## CuTe bilayer
ML-r2SCAN+rVV10 results
remark: this method failed a lab check
ideal work of separation: 0.344 J m-2

## Mn2Cr2Se5 bilayer
ML-r2SCAN+rVV10 results
remark: this method failed a lab check
ideal work of separation: 0.373 J m-2